Approximate values from a learned model for materials that may not exist (not first-principles results)

We ran ML-r2SCAN meta-GGA on Co2Cu2Si (C2/m) and found that its states at Fermi level is 0.45 per eV per atom.

When FePd2Te4 (C2/m) is calculated with ML-r²SCAN+rVV10, the states at Fermi level is 0.52 per eV per atom.